Q: What does ML-r2SCAN+rVV10 give for Sb(0001) on YAlO3(100) (orthorhombic perovskite structure)?
A: The interfacial separation is 2.58 Å.

Task: estimate the ML-r2SCAN+rVV10 result for Pb(111) on SnO2-ended BaSnO3(001) (cubic perovskite structure).
Answer: interfacial separation 2.46 Å

Task: estimate the ML-r2SCAN+rVV10 result for TiN(001) on rock salt-structured CaO(110).
Answer: interfacial separation 2.24 Å

Q: What does ML-r2SCAN+rVV10 give for Pt(111) on rock salt-structured ZrN(110)?
A: The interfacial separation is 2.20 Å.

Q: What does ML-r2SCAN+rVV10 give for Al3Sc(111) on anti-rutile-structured Ti2N(101)?
A: The interfacial separation is 1.92 Å.

Q: What does ML-r2SCAN+rVV10 give for Ce(111) on wurtzite-structured AlN(11−20)?
A: The interfacial separation is 2.31 Å.

Q: What does ML-r2SCAN+rVV10 give for In(101) on FeB-structured ZrSi(210)?
A: The interfacial separation is 2.17 Å.

Q: What does ML-r2SCAN+rVV10 give for CoAl(110) on lithium niobate-structured LiTaO3(11−20)?
A: The interfacial separation is 1.47 Å.

Task: estimate the ML-r2SCAN+rVV10 result for Ca(111) on Al-ended LiAlO2(101) (γ-LiAlO2 structure).
Answer: interfacial separation 1.24 Å

Q: What does ML-r2SCAN+rVV10 give for Cu(111) on orthorhombic perovskite-structured CaZrO3(001)?
A: The interfacial separation is 1.85 Å.

Q: What does ML-r2SCAN+rVV10 give for Ti(0001) on K-terminated cubic perovskite-structured KMgF3(001)?
A: The interfacial separation is 2.55 Å.

Q: What does ML-r2SCAN+rVV10 give for Pt(001) on anti-rutile-structured Ti2N(101)?
A: The interfacial separation is 1.71 Å.

Q: What does ML-r2SCAN+rVV10 give for Pb(111) on orthorhombic perovskite-structured LaScO3(100)?
A: The interfacial separation is 2.51 Å.

Q: What does ML-r2SCAN+rVV10 give for Ca(001) on caesium chloride-structured RuSi(110)?
A: The interfacial separation is 2.45 Å.

Task: estimate the ML-r2SCAN+rVV10 result for CuPd(110) on MoSi-terminated A15-structured Mo3Si(001).
Answer: interfacial separation 1.86 Å

Q: What does ML-r2SCAN+rVV10 give for TiAl(101) on SiO2(100) (rutile structure)?
A: The interfacial separation is 1.96 Å.